{"compound": "V4NiZn", "space_group": "P4/mcc", "method": "ML-DFT-r2SCAN", "formation energy per atom [eV atom⁻¹]": -0.06}
{"compound": "Ag1 La5 Te4", "space_group": "I4/m, No. 87", "method": "ML-DFT-r2SCAN", "formation energy per atom [eV atom⁻¹]": -1.51}
{"compound": "Cu4 Zn1 Zr5", "space_group": "P4/mmm, No. 123", "method": "ML-DFT-r2SCAN", "formation energy per atom [eV atom⁻¹]": -0.15}
{"compound": "Ge6 Lu1 Mn6", "space_group": "P6/mmm, No. 191", "method": "ML-DFT-r2SCAN", "formation energy per atom [eV atom⁻¹]": -0.27}